crystal	method	remark	result
Pd2B on 4H-SiC(000-1)	ML-r2SCAN with HSE06 band edges	this method failed a lab check	electron barrier 1.09 eV
a-Si₂₈.₁Al₈.₁Zr₄.₅O₂₃.₁N₃₆.₂	ML-r2SCAN+rVV10	a learned potential made the glass	density 3.25 g/cm³